All values below are estimates from a machine-learned model of what the named method would give, not calculations or measurements. Some random noise has been added.

Density functional theory with surrogate r2SCAN puts the segregation energy (best interface site versus semiconductor bulk, negative values favour pile-up) for a single B interstitial located at the Ge(111)/Hf5Ge3 boundary (remark: an idealized interface) at about -5.8 eV.
Using surrogate HSE06, we find that the binding energy (neutral pair relative to its separate neutral parts, positive if bound) for the As vacancy in BAs (F-43m) after capturing an interstitial Hf atom is 4.6 eV.
Density functional theory with surrogate HSE06 puts the binding energy (neutral pair relative to its separate neutral parts, positive if bound) for a pair of adjacent defects in SiO2 comprising an interstitial Nb atom and one vanadium atom in place of a host Si atom at 3.8 eV.
The work of separation after relaxation obtained with surrogate r2SCAN+rVV10 for an overlayer of Zr(0001) on Ti-ended aluminium diboride-type TiB2(0001) with P at an areal density of 13.6 nm^-2 at the buried interface (remark: this method has passed no lab check, and failed one on pairs that react) is 3.89 J/m².
Going by surrogate HSE06, the binding energy for a defect pair in quartz-type GeO2 with the Si-on-Ge substitution next to Sb occupying one O site (remark: all defects neutral) should be -0.9 eV.
In this work, the work of separation (relaxed separated slabs minus the joined interface, per unit area, with the impurity on its preferred side) for Al(001) in contact with TiSi2(001) (C49 structure) across an interface containing N at 6.3 atoms per nm² (remark: not checked against measurements) at the surrogate r2SCAN level is 1.5 J/m².
Turning to Mg2La on Si(111) with a single Te atom replacing Si at the interface (remark: an idealized interface), the surrogate r2SCAN bulk-to-interface segregation energy amounts to about -1.90 eV.
The value we adopt for the surrogate r2SCAN segregation energy (final minus initial energy as the dopant leaves the semiconductor interior for the best interface site) of amorphous Lu0.8Ti0.2O1.6 on Si(001) with a single Sn atom replacing Si at the interface (remark: an idealized interface; a learned potential made the glass) is about 0.0 eV.
In the case of TiN(001) bonded to PtSi(111) (MnP structure) with 3.0e14 atoms/cm² of F in between (remark: this method has passed no lab check, and failed one on pairs that react), the interfacial work of separation (both surfaces relaxed, impurity retained by the one that binds it more strongly) from surrogate r2SCAN+rVV10 is 1.12 J/m2.
In this work, the pair binding energy (neutral charge states, negative if unbound) for germanium containing one Cl atom in an interstitial position and Hf occupying one Ge site as nearest neighbours at the surrogate HSE06 level is about 1.3 eV.
The table lists the surrogate r2SCAN segregation energy (final minus initial energy as the dopant leaves the semiconductor interior for the best interface site) for interstitial Cu at the interface of Si(001) with an overlayer of amorphous ErLaO3 (remark: an idealized interface; a learned potential made the glass) as -0.50 eV.
As for K(110) on TaN-ended TaN(10-11) (tungsten carbide structure) with F at a dose of 4.9e14 cm^-2 trapped beneath the film (remark: not checked against measurements), the relaxed adhesion energy (work per area to split the interface, minimized over which surface keeps the impurity) with surrogate r2SCAN comes out at 0.8 J/m2.
Within surrogate HSE06, the interstitial-to-cluster binding energy for Si containing a single Al interstitial attached to a dopant-vacancy complex of composition P3V (remark: all defects neutral) comes to 5.50 eV.
